Estimates, from a fitted model

Columns: ML-estimated ΔH_f [eV per atom]; ML-estimated room-temperature thermal conductivity [W/(m K)]; ML-estimated highest phonon frequency [cm^-1]; ML-estimated bulk modulus B [gigapascals]
IrSO4 [P42/m] -1.13 8 1111 62
cubic Li-In compound Li1.29In0.71 [Fd-3m, No. 227] -0.26 45 361 32
cesium copper oxide Cs6CuO4 -1.24 0.80 524 26
Ba2CaGa3Li9P8 -0.88 2.5 433 47
H4O4PRe -1.31 2.2 2934 24
CaIF -3.03 2.3 343 24
KAgS -0.79 1.1 227 33
As0.65Mo0.35Se2 -0.27 2.0 348 23
Na8SnTe6 -0.90 0.8 208 19
iron bismuth oxide Fe2Bi2O5 -1.36 2.1 631 76